* Pd (Fm-3m), dilute In solute: ML-r²SCAN solution energy referenced to the solute's elemental chemical potential -2.00 eV
* ω-hafnium metal, dilute Pd dopant: ML-r²SCAN solution energy referenced to the solute's elemental chemical potential -0.34 eV
* wolfram (W), dilute Si dopant: ML-r²SCAN solution energy referenced to the solute's elemental chemical potential 0.53 eV